Crystal; Symmetry; System; Method; Remark; Result
Sr3CaMn3TiO12 (100) surface; Pma2; -; ML-DFT-r2SCAN; -; ionization potential (IP) 5.61 eV
Ti(10-10) (P6_3/mmc)/AgCd2GaS4(010) (Pmn2_1) Schottky contact; -; -; ML-r2SCAN+rVV10 with HSE06 band edges; this method failed a lab check; n-type Schottky barrier 0.41 eV
amorphous Si49Ta39Al12 oxynitride with 17% N; -; -; an ML model of a learned potential; -; density (d) 4.48 g cm⁻³
FeSi2(010) (Cmce) with a LaNbO4(22-1) (C2/c) overlayer; -; -; ML-r2SCAN+rVV10 with HSE06 band edges; -; hole barrier from LaNbO4 into FeSi2 -3.63 eV
ZnFeSn2O6; P1; -; ML-DFT-HSE06; -; predicted band gap Eg 1.06 eV
Sr3Sc4Ta12Bi2O22; P1; -; ML-DFT-r2SCAN; -; shear elastic modulus 80 GPa
Ce2MnSeS4; R-3m; -; ML-DFT-HSE06; -; high-frequency relative permittivity 8.9
Ba2MgBe9Se12; Pbcn; neutral Se-site vacancy (V_Se), Se-rich; ML-r2SCAN+rVV10; -; E_f 4.28 eV
a-Si0.97Al0.03OxNy (N/(N+O) = 0.72); -; -; ML-r2SCAN+rVV10; a learned potential made the glass; tensile modulus 212 GPa
NiSb(0001) (P6_3/mmc) covered by TaAs(001) (I4_1md); -; -; ML-r2SCAN+rVV10; this method failed a lab check; ideal work of separation 4.19 J m⁻²
Nb2C(01−11) covered by Ir(111); -; -; ML-r2SCAN+rVV10; this method failed a lab check; ideal work of separation 4.82 J m⁻²
KGaP2; P2_1; -; ML-DFT-r2SCAN; -; shear elastic modulus 22.4 GPa
CaTiO3; P4mm; Ti-site Ni (Ni_Ti); an ML model of the study of a defect (r2SCAN, against HSE06's band edges, with one trapped carrier's self-interaction removed); further charges may be stable; defect formation energy E_f (EF at midgap, most favorable chemical potentials) 0.25 eV
a-Ti0.86Ta0.14O2.07; -; -; ML-r2SCAN with HSE06's shift; "a learned potential made the glass; this method failed a lab check"; predicted Tauc bandgap Eg 4.05 eV
BaNa4Sc2SnAs5; P-1; -; ML-r2SCAN+rVV10; -; electron effective mass 1.72 m0
SrO2; Pnma; O-site N (N_O); ML-DFT-HSE06; further charges may be stable; acceptor ionization energy (0/−1) 3.14 eV
Nb(110) on YTaO4(010) (M′-fergusonite structure); -; -; ML-r2SCAN+rVV10 with HSE06 band edges; -; n-type Schottky barrier 1.16 eV
Mn2SiSe4; Pnma; -; ML-r2SCAN+rVV10; -; predicted band gap Eg 1.10 eV
Fm-3m Co2MnSi(110) on Fm-3m Ar(100); -; -; ML-r2SCAN+rVV10 with HSE06 band edges; this method failed a lab check; n-type Schottky barrier 3.99 eV
zincblende MgS; -; Mg on the S site (Mg_S), in the growth that favours it most; ML-r2SCAN with HSE06 band edges; further charges may be stable; formation energy for EF in the middle of the band gap 2.24 eV
Lu3Si5/InAs(001) contact; -; -; ML-DFT-r2SCAN; -; interfacial energy σ 0.18 J m⁻²
NbP(001) (I4_1md)/Sb2Se3(100) (Pnma) Schottky contact; -; -; ML-r2SCAN+rVV10 with HSE06 band edges; this method failed a lab check; n-type Schottky barrier 0.70 eV
Ga2S3; Cmc21; at 300 K; ML-DFT-r2SCAN; -; κ_lat without phonon-isotope scattering 9.7 W m-1 K-1
FeNbC2; R-3m; -; ML-DFT-PBEsol; -; electrical resistivity at 300 K 36.6 μΩ·cm